{"formula": "Ba3Ra2Zn5O10", "sg": "Pna21", "case": "(120) surface", "xc": "ML-r²SCAN+rVV10", "ionization potential [eV]": 3.5}
{"formula": "SiGe", "sg": "C2/m", "case": "(100) surface plane", "xc": "ML-r²SCAN", "ionization potential [eV]": 4.9}
{"formula": "bismuth iron oxide (BiFe3O6)", "sg": "Pc", "case": "(10-2) surface plane", "xc": "ML-r²SCAN+U+rVV10", "ionization potential [eV]": 5.5}
{"formula": "B5As3S3", "sg": "P2_1", "case": "(10-1) surface plane", "xc": "ML-r²SCAN+rVV10", "ionization potential [eV]": 5.5}
{"formula": "rubidium thallium selenide (RbTlSe3)", "sg": "Cmc2_1", "case": "(010) surface plane", "xc": "ML-r²SCAN", "ionization potential [eV]": 3.6}
{"formula": "strontium hafnium fluoride (SrHfF6)", "sg": "P2_1", "case": "(10-1) surface plane", "xc": "ML-r²SCAN+rVV10", "ionization potential [eV]": 9.5}
{"formula": "CsTbMnS3", "sg": "Cmcm", "case": "(010) surface", "xc": "ML-r²SCAN+rVV10", "remark": "4f levels left out", "ionization potential [eV]": 2.8}
{"formula": "LiBeBS3", "sg": "P2_1/c", "case": "(102) surface plane", "xc": "ML-r²SCAN", "ionization potential [eV]": 6.1}
{"formula": "NaHgTeF", "sg": "Pmma", "case": "(111) surface plane", "xc": "ML-r²SCAN", "ionization potential [eV]": 4.9}
{"formula": "rubidium neptunium vanadium oxide (RbNpV2O8)", "sg": "C2/m", "case": "(10-1) surface plane", "xc": "ML-r²SCAN+U", "ionization potential [eV]": 6.8}
{"formula": "lithium mercury telluride (Li4HgTe2)", "sg": "P4/mmm", "case": "(001) surface plane", "xc": "ML-r²SCAN+rVV10", "ionization potential [eV]": 4.8}
{"formula": "titanium tin oxide (Ti3SnO8)", "sg": "P3_221", "case": "(10-12) surface plane", "xc": "ML-r²SCAN", "ionization potential [eV]": 7.8}
{"formula": "cesium copper aluminum oxide (Cs4Cu2Al2O7)", "sg": "P2_1/c", "case": "(101) surface plane", "xc": "ML-r²SCAN", "ionization potential [eV]": 2.7}
{"formula": "cesium mercury iodide (Cs2Hg3I8)", "sg": "Cm", "case": "(112) surface plane", "xc": "ML-r²SCAN", "ionization potential [eV]": 6.2}
{"formula": "barium calcium bromide (BaCa2Br6)", "sg": "P-31m", "case": "(0001) surface plane", "xc": "ML-r²SCAN+rVV10", "ionization potential [eV]": 7.7}
{"formula": "lanthanum phosphide (LaP7)", "sg": "P2_1/c", "case": "(010) surface plane", "xc": "ML-r²SCAN", "ionization potential [eV]": 4.8}